Surrogate-model predictions

ML-estimated HSE06 run on 4H-SiC, complex of the F_i defect and the Ta_C substitutional defect at nearest-neighbour separation (remark: shallow levels aren't counted) finished: 0/-1 transition level relative to the CBM (downward) = 0.03 eV
ML-predicted HSE06 run on cubic Sc2O3, first-neighbour pair formed by a single Ba atom replacing Sc and an empty Sc lattice site (remark: shallow levels aren't counted) finished: distance of the -1/-2 level below the conduction band = 3.64 eV
ML-predicted HSE run on ferroelectric orthorhombic HfO2, vanadium interstitial paired with F replacing O (remark: shallow levels aren't counted) finished: E_CBM - E(-/2-) = 0.84 eV
ML-estimated HSE06 run on molybdenite (MoS2) (P63/mmc), complex of a Sn_Mo substitution and a H interstitial (remark: shallow levels aren't counted) finished: energy of the 0/-1 transition below the conduction band bottom = 1.38 eV